Surrogate-model predictions (not calculations).

Within ML-r²SCAN, Pd6Ga19Zn2Sc3Hf3 (#5) (remark: probably metallic, and in good metals electrons carry most of the heat) is found to have a κL,min of 0.85 W m⁻¹ K⁻¹. Within ML-r²SCAN, SbGe3 (#194) (remark: probably metallic, and in good metals electrons carry most of the heat) is found to have a κL,min of 0.587 W m⁻¹ K⁻¹. Within ML-r²SCAN, Nb2Ru3Sn2 (R3m) is found to have a κL,min of 0.97 W m⁻¹ K⁻¹. Dy2V13Fe3Au6 (Pmm2) was studied in ML-r²SCAN (remark: probably metallic, and in good metals electrons carry most of the heat), where its κL,min equals 0.810 W m⁻¹ K⁻¹. Within ML-r2SCAN+rVV10, Fr4InSbSe3O2 (I-4) is found to have a κL,min of 0.252 W m⁻¹ K⁻¹. Within ML-r²SCAN, C2InGe (#11) (remark: probably metallic, and in good metals electrons carry most of the heat) is found to have a κL,min of 1.07 W m⁻¹ K⁻¹. Within ML-r²SCAN, S2MnGa8 (P4/mmm) (remark: probably metallic, and in good metals electrons carry most of the heat) is found to have a κL,min of 0.764 W m⁻¹ K⁻¹. V8Sc11C19 (#160) was studied in ML-r²SCAN (remark: probably metallic, and in good metals electrons carry most of the heat), where its κL,min equals 2.20 W m⁻¹ K⁻¹. Within ML-r²SCAN, ScY5Te12S8 (#164) is found to have a κL,min of 0.412 W m⁻¹ K⁻¹. Within ML-r²SCAN, Ag2IrPt4 (#143) (remark: probably metallic, and in good metals electrons carry most of the heat) is found to have a κL,min of 0.686 W m⁻¹ K⁻¹. Within ML-r²SCAN, InTb3Ta2 (#123) (remark: probably metallic, and in good metals electrons carry most of the heat) is found to have a κL,min of 0.465 W m⁻¹ K⁻¹. SnNbScC (#186) was studied in ML-r²SCAN (remark: probably metallic, and in good metals electrons carry most of the heat), where its κL,min equals 1.12 W m⁻¹ K⁻¹.